Estimated by a model fitted to DFT

P4/mmm TaRu(110) on Fm-3m Co2MnSn(100) by ML-r2SCAN+rVV10 => ideal work of separation 4.95 J/m2
Ti5Te4 (110)/MgS (100) by ML-r2SCAN+rVV10 (remark: this method failed a lab check: work of separation) => ideal work of separation 0.48 J/m2
K2SO4 (001)/MgF2 (100) by ML-r2SCAN+rVV10 => ideal work of separation 0.41 J/m2
TiSi2 (111) [Fddd]/Ti (10-10) by ML-r2SCAN+rVV10 => ideal work of separation 4.05 J/m2